monoclinic B2 O2 S1 (Cm) by ML-DFT-HSE06 -> electronic part of the relative permittivity (εel) 2.96
tetragonal cadmium selenogallate (I-4) by ML-DFT-HSE06 -> electronic part of the relative permittivity (εel) 6.32
Si3Ni12GeO20 (R-3m) by ML-HSE06, on the structure from r2SCAN+U -> optical dielectric constant ε∞ calculated with HSE06 4.04
orthorhombic barium monoferrite (Cmc2_1) by ML-r2SCAN+U and HSE06 -> electronic part of the relative permittivity (εel) 3.81
rhombohedral N6 Sc2 Th3 (R-3c) by ML-DFT-r2SCAN -> electronic part of the relative permittivity (εel) 8.3
orthorhombic Cd1 Hf1 N2 (Pna2_1) by ML-DFT-r2SCAN -> ε∞ (r2SCAN) 6.29
tetragonal ordered MgTe0.2S0.8 (I4/mmm) by ML-DFT-HSE06 -> electronic part of the relative permittivity (εel) 5.48
orthorhombic Al2 O5 Si1 (Pnnm) by ML-DFT-r2SCAN -> electronic part of the relative permittivity (εel) 2.63